Values estimated by a neural network:

Compound	Symmetry	System	Functional	Remark	Result
Ti4P3 on InGaAs2 (001)	-	-	ML-r²SCAN	-	interface energy 0.72 J/m²
amorphous germanium-tellurium-selenium (20 at.% Ge, 10 at.% Te and 70 at.% Se)	-	-	ML-r2SCAN+rVV10	a learned potential made the glass	formation energy -0.09 eV/atom
Ru3Ge7	Im-3m, no. 229	-	ML-r²SCAN	-	plasma frequency 3.08 eV
YRuGaH2	P6_3/mmc, no. 194	(11-20) facet	ML-r²SCAN	-	surface energy 1.20 J/m2